Approximate values from a learned model

compound & space group & theory & longitudinal elastic wave velocity (v$_l$) [km s⁻¹] \\
\hline
orthorhombic TiNbPt$_2$Ga$_2$ & Amm2 & ML-r²SCAN & 5.01 \\
orthorhombic NbTa$_2$As & Cmcm & ML-r²SCAN & 4.97 \\
orthorhombic CaSn$_2$O$_4$ & Pmmn & ML-r2SCAN+U & 4.44 \\
monoclinic LaSc$_8$Zn$_5$CuAg$_2$ & C2/m & ML-r²SCAN & 4.81 \\
Sr3LaSi4B2Rh4 & P-1 & ML-r²SCAN & 5.03 \\
BaAuAl2Ge & I4mm & ML-r²SCAN & 4.24 \\
La2CaAg & Pnma & ML-r²SCAN & 2.99 \\
tetragonal SrMg$_4$Ga$_2$As$_2$Ir$_2$ & P4/m & ML-r2SCAN+rVV10 & 4.38 \\
tetragonal Ba$_2$In$_4$As$_3$O$_2$ & I4/mmm & ML-r2SCAN+rVV10 & 3.90 \\
orthorhombic Nb$_2$Ga & Fmmm & ML-r²SCAN & 6.06 \\
Y6ScFeAg4Ru & Pmm2 & ML-r²SCAN & 4.01 \\
tetragonal SrAu$_3$In$_4$ & P4/mmm & ML-r²SCAN & 3.20 \\
orthorhombic Zr$_2$PPbN & Cmmm & ML-r²SCAN & 4.28 \\
cubic Ni$_2$MgSn & Fm$\bar{3}$m & ML-r²SCAN & 5.20 \\
monoclinic ordered Ba$_{0.25}$Ca$_{0.75}$ZrO$_3$ & Pm & ML-r²SCAN & 7.41 \\
Nb2RuF5 & Amm2 & ML-r²SCAN & 4.32 \\
hexagonal BaY$_2$MnHPO$_2$F$_2$ & P6$_3$mc & ML-r²SCAN & 5.40 \\
hexagonal LaScAl$_6$ & P$\bar{6}$m2 & ML-r²SCAN & 6.08 \\
monoclinic La$_3$Mn$_4$Pt$_2$ & C2/m & ML-r²SCAN & 3.51 \\
cubic Ca$_3$Co$_4$P$_4$ & I$\bar{4}$3m & ML-r²SCAN & 6.78 \\
CaPt6ZrAs3 & P-6m2 & ML-r²SCAN & 4.04 \\
cubic Fe$_2$Bi$_6$As$_3$Pd$_4$Pt$_{30}$ & Fm$\bar{3}$m & ML-r²SCAN & 3.73 \\
orthorhombic LaNi$_5$Rh$_7$ & Imm2 & ML-r²SCAN & 5.37 \\
tetragonal La$_8$P$_5$Cu & I$\bar{4}$ & ML-r²SCAN & 4.21 \\